Estimates, from a fitted model

# ML-estimated highest phonon frequency [cm⁻¹]; ML-estimated enthalpy of formation [eV/at.]; ML-estimated indentation hardness [GPa]; ML-estimated heat conductivity [W/mK]
Gd2CrCoO6, 651 -2.9 10.5 2.8
Ga2O2.96N0.04, 800 -2.2 13.5 10
NaSrH8S7, 2288 -0.58 0.85 1.0
YbGaO3, 696 -3.0 12.5 6.0
Na0.95K0.05AlH2CO5, 3167 -2.0 3.13 2.0
ZrC$_{0.995}$Te$_{0.005}$, 463 -1.1 25.7 36
Br2 O10 Te3, 815 -0.78 3.37 2.9
C3 Ga4, 746 0.16 9.2 10
KV3FeO9, 962 -2.3 5.3 2.6
Br11 Li1 Rb2 Sn4, 217 -1.2 0.54 0.37
F6FeK2Pd, 511 -2.5 2.77 2.4
Co4 O3, 550 -1.0 6.0 7.3
As1 Re2, 264 -0.06 9.3 17
Cs2SCl6, 380 -1.2 0.91 0.67
Ca8Ta4HgO19, 813 -3.2 6.8 1.9
Co2 Ir2 Si1, 369 -0.31 7.5 10
SrGeH6, 1801 -0.08 3.22 2.4
Gd2 Mn1 Ni1 Te6, 202 -0.9 2.16 0.9
La2 Ni1 O5 Sr1 [Immm], 738 -3.0 6.3 2.4
Sr0.6Ca0.4Ru2O6 [P-31m], 676 -1.6 5.8 5.2
Ru2 Si2 Yb1, 431 -0.8 8.7 17
K$_{0.18}$Na$_{0.82}$NbO$_{3}$, 848 -2.7 6.0 2.3
O3 Ta1, 967 -2.9 9.7 6.7
Ag2 Si3 Yb2, 388 -0.49 5.2 16
Co1 Li2 Mo2 O8, 915 -2.0 4.58 2.2
Cr$_{0.01}$F$_{6}$Na$_{2}$RbSc$_{0.99}$, 551 -3.6 2.13 1.7
Cd1 P2 Pd1 S7 [C2/c], 610 -0.43 2.21 2.1
P1 Te1, 334 0.02 1.57 2.8
K$_{1.996}$Na$_{0.004}$S$_{2}$ [Cmce], 444 -1.1 0.78 1.4
Ba1 In2 S6 Sn1, 359 -1.1 2.62 0.8
Y$_{1.6}$In$_{0.4}$MnNiO$_{6}$, 672 -2.6 12.5 2.6
As0.4P0.6F5, 1094 -2.5 1.41 1.4